These calculated values have been blurred a little, so none is exact

| Compound | Space group | System | Functional | Result |
|---|---|---|---|---|
| alpha-GaN | - | nearest-neighbor pair of Mn substituting for Ga and substitutional In on the Ga sublattice | approximate HSE06 | binding energy (positive if they attract) (In_Ga(0) + Mn_Ga(0) → In_Ga–Mn_Ga(0)) -0.16 eV |
| monoclinic HfO2 | - | N_O-V_O pair | approximate HSE06 | pair binding energy (N_O(+1) + v_O(+2) → N_O–v_O(+3)) 0.04 eV |
| alpha-Al2O3 | R-3c | H_i defect as a nearest neighbour of a single Ca atom replacing Al | approximate HSE06 | binding energy (positive if they attract) (Fermi level at the valence band's top) -0.17 eV |